Learned estimates of DFT results for materials that may not exist (not simulated directly).

With ML-HSE06 + SOC, we obtain for the In<sub>0.3125</sub>Ga<sub>0.6875</sub>As<sub>0.4375</sub>P<sub>0.5625</sub>/AlP<sub>0.9375</sub>As<sub>0.0625</sub> heterojunction on GaP(110) (remark: this method failed a lab check) an E<sub>c</sub>(AlAs<sub>0.0625</sub>P<sub>0.9375</sub>) - E<sub>c</sub>(In<sub>0.3125</sub>Ga<sub>0.6875</sub>As<sub>0.4375</sub>P<sub>0.5625</sub>) of -0.20 eV.

With ML-HSE06 + SOC, we obtain for the Ga<sub>0.25</sub>Al<sub>0.75</sub>Sb/AlSb heterojunction on AlAs<sub>0.4375</sub>Sb<sub>0.5625</sub>(001) (remark: this method failed a lab check) an E<sub>c</sub>(AlSb) - E<sub>c</sub>(Al<sub>0.75</sub>Ga<sub>0.25</sub>Sb) of -0.04 eV.